# Properties predicted by machine learning for possibly hypothetical materials (not simulated directly)

We ran ML-HSE06 on Hf2BiN2O3 (space group P-1) and found that its predicted band gap is 1.6 eV. We ran ML-r2SCAN on SrY2Se4 (space group P1) and found that its electronic permittivity by r2SCAN is 6.2. When As31Sb10Si11Te48 glass is calculated with ML-r²SCAN+D3 (remark: a learned potential made the glass), the predicted gap without tail states is 1.1 eV. We ran ML-r²SCAN+rVV10 on Re(0001) on LiF(110) (remark: this method failed a lab check) and found that its work of separation is 0.6 J/m². When P4/nmm Ta2Se(001) on P-4m2 AlGaAs2(100) [zincblende (110)] is calculated with ML-r²SCAN+rVV10 with HSE06 band edges (remark: this method failed a lab check), the electron barrier is 0.6 eV. We ran ML-r2SCAN on K3HfO3(NH2) (space group R-3) and found that its electron effective mass is 0.5 m_e. When MgRh on Si(111) is calculated with ML-r2SCAN, the interface energy is -0.9 J/m². We ran ML-r²SCAN with HSE06 band edges on a lithium dopant on a calcium site in CaAl2O(BO3)2 (space group R-3c) (in the growth regime where the defect forms most readily) (remark: further charges may be stable) and found that its formation energy with Fermi level in mid gap is 1.1 eV. We ran ML-r²SCAN+rVV10 on Tb2CBr2 (space group R-3m) (temp. 300 K) and found that its isotopically pure lattice thermal conductivity is 7 W/(m K). We ran ML-r²SCAN+U+rVV10 on a (001)-oriented SrNiF4 surface (space group I4/mcm) and found that its ionization potential is 7.6 eV. We ran ML-r²SCAN+rVV10 on the PtTe2/1L BiOBr contact and found that its unrelaxed work of separation is 0.2 J/m². When ZrNi2Ga/3C-SiC(001) is calculated with ML-r²SCAN with HSE06 band edges (remark: this method failed a lab check), the electron barrier is 0.6 eV. When InAg19Pt2F36 (space group R-3m) is calculated with ML-r2SCAN, the bulk modulus is 69 GPa. We ran ML-r²SCAN+D4 on a (01-12)-oriented CdAs2 surface (space group P-3m1) and found that its work function is 4.3 eV. When a (001)-oriented Ti6AlSnO surface (space group Pmn2_1) is calculated with ML-r2SCAN, the work function is 4.0 eV. We ran ML-r²SCAN with HSE06 band edges on Ta on P's site in RuAsP (space group Pmn21) (remark: further charges may be stable) and found that its transition level above valence band (0/-1) is 0.6 eV. When Ag3ReBr2Cl6 (space group C2/m) is calculated with ML-r²SCAN+rVV10, the formation energy is -0.7 eV/atom. When a rhodium dopant on an ytterbium site in Sr2YbSbO6 (space group Cm) is calculated with ML-HSE06 (remark: further charges may be stable), the transition level above valence band (+1/0) is 1.4 eV. When Hf/AlGaN2(000-1) is calculated with ML-r²SCAN with HSE06 band edges (remark: this method failed a lab check), the electron barrier is 1.0 eV. When SrSi/F-terminated diamond(001) is calculated with ML-r²SCAN with HSE06 band edges (remark: this method failed a lab check), the electron barrier is 0.3 eV. When amorphous Ga21As22Ge9Se48 is calculated with ML-r2SCAN (remark: a learned potential made the glass), the static dielectric constant is 13. We ran ML-r²SCAN+rVV10 on HfSi23O48 (space group C2/m) and found that its shear modulus is 75 GPa. We ran ML-r2SCAN on a (0001)-oriented HgHfV2O8 surface (space group P-3m1) (from the bulk band edges) and found that its ionization potential is 7.9 eV. When the Sb(0001)/1L SnO contact is calculated with ML-r²SCAN+rVV10 with HSE06 band edges (remark: this method failed a lab check), the electron barrier is 1.9 eV.